ML-DFT (r2SCAN) gives a neutral S vacancy in CaSi3S2 in R-3m (S-rich) a ΔEf of 4.08 eV. ML-r2SCAN+rVV10 gives a Bi₃SbS₆(0001) slab in #146 a surface energy per unit area of 0.20 J/m^2.